WSeO6 (P2_1/c, No. 14) by ML-r²SCAN → mean electron effective mass 0.6 m_e
Y(0001) coating on LiAlO2(100) by ML-r²SCAN+rVV10 (remark: this method failed a lab check) → work of separation 1.0 J/m²
HfV10Bi7Ir7O48 (P4_2nm, No. 102) by ML-HSE → estimated band gap 1.7 eV
amorphous SiO2/HfO2 gate stack with 75% Ho–25% Ge oxide dipole layer by ML-r²SCAN (remark: a learned potential made the glass; this method failed a lab check; the HfO2 is largely crystalline) → threshold shift -0.29 V